amorphous Ge80Ir10Hf7Te3 oxide by ML-r2SCAN (remark: a learned potential made the glass) => static dielectric constant 7.01
(101) orthorhombic ZrCuZn surface (Pnma, #62) by ML-RPBE => ΔE_H (RPBE) -0.71 eV